Machine-learning estimates, not calculations

[surrogate r2SCAN+rVV10] I4/mmm In(001) on Cmcm Hf3AlN(001): separation work = 2.2 J m⁻²
[surrogate r2SCAN+rVV10] cubic Rb₂Se(110) with a tetragonal V₃B₂(201) overlayer (remark: this method failed a lab check: work of separation): separation work = 1 J m⁻²
[surrogate r2SCAN+rVV10] tetragonal Pb₂ZrTiO₆(110) [perovskite (100)] with a bcc Ta(110) overlayer (remark: this method failed a lab check: work of separation): separation work = 2.3 J m⁻²
[surrogate r2SCAN+rVV10] Pm-3n Nb3Pt(110) on Pm-3m ThRh3(111): separation work = 4.4 J m⁻²
[surrogate r2SCAN+rVV10] P41212 Ti5Si4(100) on P42/mnm Ti2N(110): separation work = 3.9 J m⁻²
[surrogate r2SCAN+rVV10] CsCl-type YbIn(111) with an orthorhombic IrGe(001) overlayer: separation work = 2.4 J m⁻²
[surrogate r2SCAN+rVV10] R-3m CsICl2(11-20) on C2/m In2Ge2O7(111): separation work = 0.4 J m⁻²
[surrogate r2SCAN+rVV10] C2/c Ta6S(10-1) on Fm-3m ZrO2(110) (remark: this method failed a lab check: work of separation): separation work = 2 J m⁻²
[surrogate r2SCAN+rVV10] orthorhombic Ru₂Si(100) with an orthorhombic Ru₄Si₃(001) overlayer: separation work = 5 J m⁻²
[surrogate r2SCAN+rVV10] Al₃Sc(111) coating on KBr(110) (rock salt type) (remark: this method failed a lab check: a work of adhesion's change between two substrates): ideal work of separation (W_sep) = 0.4 J m⁻²
[surrogate r2SCAN+rVV10] Na(110) on Sr2TiO4(001) (K2NiF4 structure) (remark: this method failed a lab check: a work of adhesion's change between two substrates): ideal work of separation (W_sep) = 0.5 J m⁻²
[surrogate r2SCAN+rVV10] perovskite GdGaO₃(100) with a hexagonal TiB₂(0001) overlayer (remark: this method failed a lab check: work of separation): separation work = 3.5 J m⁻²
[surrogate r2SCAN+rVV10] hexagonal Cd(0001) with a hexagonal NbN(101̄0) overlayer: separation work = 1 J m⁻²
[surrogate r2SCAN+rVV10] rhombohedral B₁₃C₂(0001) with a hexagonal LaCu₂(0001) overlayer: separation work = 3.2 J m⁻²
[surrogate r2SCAN+rVV10] tetragonal FePt(001) with a fcc Au(110) overlayer: separation work = 3.6 J m⁻²
[surrogate r2SCAN+rVV10] P6222 NbGe2(0001) on Pm-3m ScAl3(111): separation work = 3 J m⁻²
[surrogate r2SCAN+rVV10] cubic NaCl(110) with a hexagonal Zr(101̄1) overlayer (remark: this method failed a lab check: work of separation): separation work = 0.8 J m⁻²
[surrogate r2SCAN+rVV10] orthorhombic CsS(010) with a trigonal MgAl₂C₂(0001) overlayer: separation work = 0.5 J m⁻²
[surrogate r2SCAN+rVV10] palmierite-type Ba₃V₂O₈(011̄5) with an α2-Ti₃Al(202̄1) overlayer (remark: this method failed a lab check: work of separation): separation work = 2.1 J m⁻²
[surrogate r2SCAN+rVV10] L10 MnPt(110) with a fluorite-type NiSi₂(111) overlayer: separation work = 3.2 J m⁻²
[surrogate r2SCAN+rVV10] Im-3m Ta(110) on Pm-3m ScAl3(100): separation work = 3.9 J m⁻²
[surrogate r2SCAN+rVV10] tetragonal BaTiO₃(100) with a half-Heusler YPtSb(100) overlayer: separation work = 1.3 J m⁻²
[surrogate r2SCAN+rVV10] P4/mmm MnAl(201) on Pm-3m TbZn(110): separation work = 2.7 J m⁻²
[surrogate r2SCAN+rVV10] L12 VRh₃(110) with a MoSi2-type TaNi₂(110) overlayer: separation work = 5.1 J m⁻²
[surrogate r2SCAN+rVV10] TiSi₂(001) (Cmcm) with a cubic FeNi₃(100) overlayer: separation work = 4.5 J m⁻²
[surrogate r2SCAN+rVV10] cubic SrTl(111) with a cubic YPd₃(100) overlayer: separation work = 2.5 J m⁻²
[surrogate r2SCAN+rVV10] P4/mmm TiAl(101) on Pnna GeAsSe(001) (remark: this method failed a lab check: work of separation): separation work = 1.6 J m⁻²
[surrogate r2SCAN+rVV10] rhombohedral RbErO₂(101̄4) with a SnSe(100) (Pnma) overlayer: separation work = 0.5 J m⁻²
[surrogate r2SCAN+rVV10] half-Heusler YPtSb(110) with a tetragonal ScVO₄(101) overlayer: separation work = 1.4 J m⁻²
[surrogate r2SCAN+rVV10] orthorhombic Ag₂GeS₃(010) with a cubic SnF₃(100) overlayer: separation work = 0.4 J m⁻²
[surrogate r2SCAN+rVV10] orthorhombic NiSi(111) with a monoclinic TaSb₂(001) overlayer: separation work = 3.2 J m⁻²
[surrogate r2SCAN+rVV10] I41md TaAs(001) on I41/amd BaCu2O2(001) (remark: this method failed a lab check: work of separation): separation work = 0.9 J m⁻²